As27Sb43Te30 glass / ML-r2SCAN+D3 (remark: a learned potential made the glass) / ΔEf 0.04 eV atom⁻¹
Pnma CaH2(100) on Ima2 Sr2In2O5(100) / ML-r2SCAN+rVV10 with HSE06 band edges / ΔEv (CaH2 relative to Sr2In2O5) -0.51 eV